Estimated by a model fitted to DFT

When RuGa2 (001) [Fddd]/HfO2 (101) [P42/nmc] is calculated with ML-estimated r2SCAN+rVV10, the work of separation is 1.09 J/m².
We ran ML-estimated r2SCAN+rVV10 on NiGe (101) [Pnma]/ScSi (010) [Cmcm] and found that its work of separation is 2.75 J/m².
When YRh2 (111) [Fd-3m]/Ni2In3 (10-10) [P-3m1] is calculated with ML-estimated r2SCAN+rVV10, the work of separation is 3.29 J/m².
We ran ML-estimated r2SCAN+rVV10 on Im-3m V(111) on P6/mmm LaCu2(10-11) and found that its work of separation is 2.98 J/m².